{"formula": "SrMg2As2", "sg": "P-3m1, #164", "case": "Se replacing As", "xc": "ML-HSE06", "remark": "further charges may be stable", "E(0/+1) - E_VBM [eV]": 1.95}
{"formula": "RaIn2O4", "sg": "P2_1/c, #14", "case": "In vacancy", "xc": "ML-HSE06", "remark": "further charges may be stable", "E(0/+1) - E_VBM [eV]": 0.95}
{"formula": "Li2GeO3", "sg": "Cmc2_1, #36", "case": "Li vacancy", "xc": "ML-HSE06", "remark": "further charges may be stable", "E(0/+1) - E_VBM [eV]": 0.60}
{"formula": "InPS4", "sg": "I-4, #82", "case": "interstitial P", "xc": "ML-r2SCAN+rVV10 with HSE06 band edges", "remark": "further charges may be stable", "E(0/+1) - E_VBM [eV]": 1.59}
{"formula": "YBi23Ge2O40", "sg": "P1, #1", "case": "F replacing O", "xc": "ML-r2SCAN with HSE06 band edges", "remark": "further charges may be stable", "E(0/+1) - E_VBM [eV]": 3.25}
{"formula": "Si2ON2", "sg": "Ima2, #46", "case": "Si vacancy", "xc": "ML-HSE06", "remark": "further charges may be stable", "E(0/+1) - E_VBM [eV]": 1.32}
{"formula": "TlCd(NO2)3", "sg": "R3, #146", "case": "In replacing Cd", "xc": "ML-r2SCAN with HSE06 band edges", "remark": "further charges may be stable", "E(0/+1) - E_VBM [eV]": 2.61}
{"formula": "chalcopyrite CdSiP2", "case": "Tb replacing Cd", "xc": "ML-HSE06", "remark": "further charges may be stable; 4f levels left out", "E(0/+1) - E_VBM [eV]": 1.92}